Output of a DFT surrogate for real and hypothetical materials (not simulated directly)

We ran ML-r2SCAN meta-GGA on a neutral V(P) center in cubic InP (F-43m) (P-rich limit) and found that its ΔEf is 3.08 eV.